Estimates for ideal, clean interfaces

At the surrogate r²SCAN+rVV10 level, Cs2P3(111)/Cu2CdSiTe4(001) shows an ideal work of separation (W_sep) of 0.42 J m⁻².
At the surrogate r²SCAN+rVV10 level, HfC(100)/CaWO4(001) (remark: this method failed a lab check: work of separation) shows an ideal work of separation (W_sep) of 1.42 J m⁻².
At the surrogate r²SCAN+rVV10 level, SrTl(110)/BaSrTi2O6(110) [perovskite (100)] (remark: this method failed a lab check: work of separation) shows an ideal work of separation (W_sep) of 1.69 J m⁻².
At the surrogate r²SCAN+rVV10 level, Ni3S2(10-11)/tetragonal HfO2(100) (remark: this method failed a lab check: work of separation) shows an ideal work of separation (W_sep) of 0.78 J m⁻².
At the surrogate r²SCAN+rVV10 level, Li(111)/VFeSb(100) (remark: this method failed a lab check: work of separation) shows an ideal work of separation (W_sep) of 1.93 J m⁻².
At the surrogate r²SCAN+rVV10 level, I4/m Ti5Se4(110) on Fm-3m YN(100) (remark: this method failed a lab check: work of separation) shows an ideal work of separation (W_sep) of 1.3 J m⁻².
According to surrogate r²SCAN+rVV10, R-3m NaInS2(10-14) on Pm-3m PbTiO3(100) has an ideal work of separation (W_sep) of 1.21 J m⁻².
According to surrogate r²SCAN+rVV10, Fd-3m Ti2C(111) on P63/mmc WS2(0001) (remark: this method failed a lab check: work of separation) has an ideal work of separation (W_sep) of 2.87 J m⁻².
At the surrogate r²SCAN+rVV10 level, LiPd(10-11)/tetragonal MoO2(100) shows an ideal work of separation (W_sep) of 2.42 J m⁻².
According to surrogate r²SCAN+rVV10, Ni3Sn4(001)/CaAg(010) has an ideal work of separation (W_sep) of 1.61 J m⁻².
According to surrogate r²SCAN+rVV10, ZrTe3(001)/Rh2P(100) has an ideal work of separation (W_sep) of 2.29 J m⁻².
According to surrogate r²SCAN+rVV10, bcc W(111)/BaSi2O5(100) (remark: this method failed a lab check: work of separation) has an ideal work of separation (W_sep) of 0.88 J m⁻².
According to surrogate r²SCAN+rVV10, YMg(110)/AlP(100) (remark: this method failed a lab check: work of separation) has an ideal work of separation (W_sep) of 2.22 J m⁻².
At the surrogate r²SCAN+rVV10 level, Pnma PtGe(001) on Cmc21 Bi2GeO5(100) (remark: this method failed a lab check: work of separation) shows an ideal work of separation (W_sep) of 1.27 J m⁻².
According to surrogate r²SCAN+rVV10, MgIn2S4(100)/Ba4Sb2O(001) has an ideal work of separation (W_sep) of 0.99 J m⁻².
At the surrogate r²SCAN+rVV10 level, R-3m Y2C(10-14) on R-3c ScBO3(10-14) (remark: this method failed a lab check: work of separation) shows an ideal work of separation (W_sep) of 1.41 J m⁻².
According to surrogate r²SCAN+rVV10, Hf(10-11)/PdHg(101) has an ideal work of separation (W_sep) of 3.33 J m⁻².
According to surrogate r²SCAN+rVV10, P21/m HfTe3(001) on I4/mmm Sr2TiO4(001) (remark: this method failed a lab check: work of separation) has an ideal work of separation (W_sep) of 0.49 J m⁻².
At the surrogate r²SCAN+rVV10 level, Lu(0001)/B6P(0001) (remark: this method failed a lab check: work of separation) shows an ideal work of separation (W_sep) of 3.86 J m⁻².
At the surrogate r²SCAN+rVV10 level, VIr3(111)/hexagonal C(0001) shows an ideal work of separation (W_sep) of 0.48 J m⁻².
According to surrogate r²SCAN+rVV10, Pt5Se4(001)/YF3(111) (remark: this method failed a lab check: work of separation) has an ideal work of separation (W_sep) of 0.46 J m⁻².
According to surrogate r²SCAN+rVV10, LaB6(111)/Pt2B(0001) has an ideal work of separation (W_sep) of 2.91 J m⁻².
At the surrogate r²SCAN+rVV10 level, CaTi2O4(001)/NiSi2(110) shows an ideal work of separation (W_sep) of 1.68 J m⁻².
According to surrogate r²SCAN+rVV10, NiSb2(110)/Pd3Sn(110) has an ideal work of separation (W_sep) of 2.65 J m⁻².
According to surrogate r²SCAN+rVV10, P21/m Zn3Mo2O9(001) on R-3m RbTbSe2(10-14) has an ideal work of separation (W_sep) of 0.63 J m⁻².
At the surrogate r²SCAN+rVV10 level, BaZnF4(110)/MgNb2O6(100) shows an ideal work of separation (W_sep) of 1.42 J m⁻².
At the surrogate r²SCAN+rVV10 level, Na(100)/Sr4As2O(001) (remark: this method failed a lab check: work of separation) shows an ideal work of separation (W_sep) of 0.42 J m⁻².
According to surrogate r²SCAN+rVV10, Mg(0001) bonded to N-ended ε-Fe2N-structured Ta2N(11−21) (remark: this method has passed no lab check, and failed one on pairs that react) has a separation work of 1.98 J m⁻².
According to surrogate r²SCAN+rVV10, LaS(100)/Zn2SnO4(010) [spinel (110)] (remark: this method failed a lab check: work of separation) has an ideal work of separation (W_sep) of 3.39 J m⁻².
According to surrogate r²SCAN+rVV10, V3Sb(100)/Mo3Ge(111) has an ideal work of separation (W_sep) of 4.65 J m⁻².
According to surrogate r²SCAN+rVV10, GaAs(100)/TmOI(001) has an ideal work of separation (W_sep) of 0.38 J m⁻².
At the surrogate r²SCAN+rVV10 level, Mo2B(101)/TaO2(100) shows an ideal work of separation (W_sep) of 2.45 J m⁻².